Neural-network predictions for real and hypothetical materials (not first-principles results):

Gd6SO12 (R-3)
functional: ML-r2SCAN
static dielectric constant: 17.8

Cr4HgCuS8 (F-43m)
functional: ML-HSE06
predicted bandgap: 0.00 eV

Rb2KCs5SbH7 (C2/m)
functional: ML-r²SCAN+rVV10
valence-band hole effective mass: 2.25 m_e

monolayer GaSe/TiS2 interface
functional: ML-r²SCAN+rVV10
unrelaxed separation energy per unit area: 0.25 J/m^2

Li3B2 (P4/mbm)
functional: ML-PBEsol
bulk modulus: 48.1 GPa

Ge/Si0.84375Ge0.15625 interface grown on Si0.5625Ge0.4375(110)
functional: ML-HSE06 + SOC
remark: this method failed a lab check
conduction-band edge of the second layer above that of the first layer: -0.29 eV

In0.1875Ga0.8125As/GaAs0.875P0.125 on ZnSe(001)
functional: ML-HSE06 + SOC
remark: this method failed a lab check
valence-band edge of the first layer above that of the second layer: 0.12 eV

ScCo4Ge2 (P42/mnm)
functional: ML-r2SCAN
bulk modulus: 148 GPa

non-crystalline Zr0.46Si0.29Hf0.25O2
functional: ML-r²SCAN+rVV10
remark: a learned potential made the glass
formation energy E_f: -3.45 eV atom⁻¹

ScCu on α-Ga2O3(11-20)
functional: ML-r²SCAN with HSE06 band edges
remark: this method failed a lab check
Schottky barrier Φn: 0.28 eV

ThCeCa2As4 (P2/m)
functional: ML-r²SCAN+rVV10
electron band mass: 18.4 m_e

GaPdHf3 (Cmcm)
functional: ML-r2SCAN
bare plasma frequency ωpl: 3.28 eV

BeSrRb2H6 (P-1), substitutional Ag impurity at the Sr site (Ag_{Sr})
functional: ML-DD-RSH-CAM
remark: further charges may be stable
E(+/0) - E_VBM: 2.53 eV

RbCuHfTe3 (P2)
functional: ML-r2SCAN
electron band mass: 0.64 m_e

Li2BiTaO6 (P2/c)
functional: ML-r²SCAN+rVV10
valence-band hole effective mass: 3.7 m_e

NiHfWO6 (P-31c)
functional: ML-r²SCAN+U
electron band mass: 2.9 m_e